At the ML-DFT (r2SCAN) level, Ta2Co2CuPtRh2(010) [#47] shows a work function φ of 4.58 eV.

According to ML-DFT (r2SCAN), NbO2Cl [P4/n] has a shear modulus μ of 20.6 GPa.

According to ML-hybrid DFT (HSE06), Rb3Mg2I2Br5 [I4/mmm] has a predicted bandgap of 4.20 eV.

According to ML-DFT (r2SCAN), MnPdCu2(112) [#123] has a work function φ of 4.46 eV.

According to ML-r²SCAN+U, Ga and Mn on each other's sites in MnGaNbO6 [P42nm] (charge: 0) has a close anti-site pair energy of 0.32 eV.

At the ML-DFT (r2SCAN) level, CaLaRh4Ge4(103) [#123] shows a work function φ of 3.99 eV.

At the ML-DFT (r2SCAN) level, a-WNiPS (atomic ratio W:Ni:P:S = 39:18:30:13) (remark: a learned potential made the glass) shows a mass per unit volume of 10.94 g cm⁻³.

According to ML-DFT (r2SCAN), a-Al20.6Zr8.8Si3.7Hf3.7O63.2 (remark: a learned potential made the glass) has an ε(0) of 12.3.